Machine-learning estimates, not calculations

Compound, Symmetry, Case, Method, Remark, Result
4H-SiC, -, pair made of a S substitutional on C and a Ru substitutional on Si, surrogate hybrid DFT (HSE06), shallow levels aren't counted, transition level ε(2+/3+) measured down from the CBM 2.87 eV
monoclinic HfZrO4, "Pc, no. 7", "pair made of interstitial Li and a Si substitutional on Hf, an ordered alloy", surrogate hybrid DFT (HSE06), shallow levels aren't counted, transition level ε(-/+) measured down from the CBM 0.81 eV
bixbyite In2O3, "Ia-3, no. 206", pair made of a Zn substitutional on In and a P substitutional on O, surrogate hybrid DFT (HSE06), shallow levels aren't counted, transition level ε(0/2+) measured down from the CBM 0.29 eV
anatase TiO2, -, pair made of interstitial H and a Si substitutional on O, ML-predicted hybrid DFT (HSE06), shallow levels aren't counted, transition level ε(-/+) measured down from the CBM 0.52 eV
monoclinic InGaZnO4, "P2/m, no. 10", "pair made of interstitial F and a Ge substitutional on Ga, an ordered alloy", ML-hybrid DFT (HSE06), shallow levels aren't counted, transition level ε(0/+) measured down from the CBM 2.51 eV
orthorhombic HfO2, "Pca2_1, no. 29", pair made of a Sc substitutional on Hf and a Cu substitutional on Hf, ML-estimated hybrid DFT (HSE06), shallow levels aren't counted, transition level ε(2-/-) measured down from the CBM 4.65 eV
CdTe, -, pair made of a vacant Te site and a Re substitutional on Cd, estimated hybrid DFT (HSE06), shallow levels aren't counted, transition level ε(2+/3+) measured down from the CBM 1.11 eV
alpha-quartz SiO2, -, pair made of a Te substitutional on O and a C substitutional on Si, ML-predicted hybrid DFT (HSE06), shallow levels aren't counted, transition level ε(0/+) measured down from the CBM 5.62 eV
AlN, -, pair made of a vacant Al site and a Li substitutional on Al, surrogate hybrid DFT (HSE06), shallow levels aren't counted, transition level ε(0/+) measured down from the CBM 4.51 eV
diamond (C), -, pair made of a substitutional O dopant and a substitutional N dopant, ML-estimated hybrid DFT (HSE06), shallow levels aren't counted, transition level ε(0/+) measured down from the CBM 3.09 eV
GaAs, -, pair made of a N substitutional on As and a F substitutional on As, ML-estimated hybrid DFT (HSE06), shallow levels aren't counted, transition level ε(0/+) measured down from the CBM 0.68 eV
wurtzite ZnO, P63mc, Cu on Zn's site next to interstitial Cr, ML-estimated hybrid DFT (HSE06), shallow levels aren't counted, transition level ε(+/2+) measured down from the CBM 1.38 eV